Estimates, from a fitted model

For each compound: ML-estimated hardness [HV]; ML-estimated heat of formation [eV/atom]; ML-estimated melting point T_m [kelvin]; ML-estimated total thermal conductivity [W m⁻¹ K⁻¹]; ML-estimated compression modulus [gigapascals]
Si₁.₁Ti₀.₉O₄ (Pbcn): 1258, -3.15, 1600, 5.5, 167
B₄Mo: 3318, -0.29, 2500, 78, 254
PdAsCd: 288, -0.35, 1000, 12.5, 100
ZrWNiC3 (Fm-3m): 1774, -0.37, 2300, 15.2, 270
Bi₀.₀₃₅PtSb₀.₁₂Si₀.₀₄₂₅Sn₀.₈₀₇₅: 571, -0.54, 1300, 16.5, 145
BaFe₂Si₂: 604, -0.36, 1500, 3.68, 71
CuCd₂GaS₄: 251, -0.74, 1400, 3.66, 71
Ta₀.₉Zr₀.₁: 216, -0.04, 2900, 29.8, 180
GdInMo: 347, -0.27, 1600, 10.9, 86
Ba₇N₃O₂₄V₂Y₃: 319, -2.79, 1600, 1.32, 70
Cu8SnOsS8: 261, -0.34, 1200, 1.02, 78
Zn₂Bi: 131, 0.03, 600, 11.6, 47.4
Nb₀.₇₉V₀.₂₁C: 3243, -0.66, 3300, 33.3, 297
Ge₄Fe₂Mo: 681, -0.14, 1400, 3.31, 159
CeEuAgIr3S9: 463, -1.03, 1500, 1.89, 97
C₅NbTaTiYbZr: 2595, -0.83, 2900, 16.1, 226
Al₄Pd: 575, -0.41, 1100, 37.9, 107
Na4Zr5O12: 850, -3.26, 2000, 3.55, 117
CaFe₂Ge₂ (I4/mmm): 468, -0.35, 1400, 5.9, 84
FeGaS: 503, -0.60, 1300, 5.2, 78
Bi1.37Sb0.11As0.44Pt: 511, -0.34, 1100, 1.71, 127
Tb0.75Yb0.25: 43.4, -0.02, 1300, 4.20, 25.2
AlHo₂NbO₇ (Cmcm): 1207, -3.55, 2200, 1.21, 169
ZrB₃: 2640, -0.79, 3100, 70, 226
Pt₀.₉Au₀.₁: 131, 0.02, 1800, 57, 272
YSi3: 637, -0.43, 1400, 19.1, 91
Na₇PGeS₈: 168, -1.10, 990, 1.16, 28.5
Mn₃Pd₅: 357, -0.38, 1600, 45.5, 140
CeZn₆: 392, -0.29, 1200, 23.3, 80
Ca₀.₈₇₅₁Sr₀.₀₅₅₉Mg₂.₀₆₁Al₀.₀₀₈: 216, -0.12, 940, 40.0, 31.3
BiH3: 108, 0.28, 320, 4.12, 13.4
MoO: 1124, -1.40, 1900, 27.9, 228